BaMg4Ag2Ga (space group R-3m) was studied in ML-r2SCAN meta-GGA, where its formation energy equals -0.2 eV per atom. ScAu2Si (space group Cmcm) was studied in ML-r2SCAN meta-GGA, where its plasma frequency equals 3.9 eV. Within ML-r2SCAN+rVV10 with HSE06 band edges, Pm-3m HfRu(110) on Pnma SrSnO3(001), fit 2 (remark: this method failed a lab check) is found to have an electron barrier of -0.2 eV. Within an ML model of the study of a defect (r2SCAN, against HSE06's band edges, with one trapped carrier's self-interaction removed), interstitial H in CsNbO3 (space group R3c) (remark: further charges may be stable) is found to have a defect's formation energy in mid-gap, under the growth that favours it of 0.0 eV.